Estimates, from a fitted model

Columns: ML-estimated elastic stiffness c_11 [GPa]; ML-estimated thermal conductivity [W/(m K)]; ML-estimated volume per atom [Å³]; ML-estimated formation enthalpy [eV/atom]; ML-estimated bulk modulus B [GPa]
Eu4Pd3S7 103 1.85 21.5 -1.59 63
Eu0.77Sr0.23O 180 2.25 17.08 -3.16 101
rubidium hexabromoplatinate 20.5 0.65 31.6 -1.19 13.9
VO1.791Rh0.199 312 3.98 10.07 -2.33 207
Ag0.9Ca0.1 120 147 18.48 -0.12 85